Formula, Symmetry, Functional, Upper limit of the phonon spectrum [cm-1]
Sc1 Se1 Te1 Y1, No. 160, ML-r²SCAN+rVV10, 242
C1 Cd1, No. 225, ML-r²SCAN, 1708
Ba1 Co1 In2, No. 63, ML-r²SCAN, 186
Sc2Ti2Sn3O13, C2, ML-r²SCAN, 781
Cu1 F3 O6 Te4, No. 12, ML-r²SCAN+U, 752
La1 Nb1 O4, No. 13, ML-r²SCAN, 830
CsVF3, Pm-3m, ML-r²SCAN+U, 476
Ac1 Ag1 As16, No. 15, ML-r²SCAN, 265
Cs5AgP2, P63/mmc, ML-r²SCAN+rVV10, 305
ordered Ba0.5Ca0.5AlSiN3, No. 1, ML-r²SCAN, 1013
BaP2TeO8, R32, ML-r²SCAN, 1156
Co2 Ga9 O6 Rh1 Se12, No. 4, ML-r²SCAN, 651
Sc8GeSb3S3, P-3m1, ML-r²SCAN+rVV10, 345
Cr2 Cu1 La13, No. 2, ML-r²SCAN, 152
Se2 Te3, No. 14, ML-r²SCAN, 203
TiMnCoAs, I-4c2, ML-r²SCAN, 319
C16 Zr2Fe, -, ML-r²SCAN, 217
Co1 Ir4 Rh4, No. 113, ML-r²SCAN, 250
Bi2 Cd3 Cl8 F7 Na2 Rb1, No. 165, ML-r²SCAN+rVV10, 435
Ba2Gd(BO3)2F, P21/m, ML-r²SCAN, 1385
Al4 Co1 Ge1 O12 Te2, No. 15, ML-r²SCAN, 905
Y3Ti2GaO10, C2/c, ML-r²SCAN, 815
Ca3 Mn1 O4, No. 47, ML-r²SCAN+U, 567
SrCrSi4O10, P4/ncc, ML-r²SCAN+U, 1281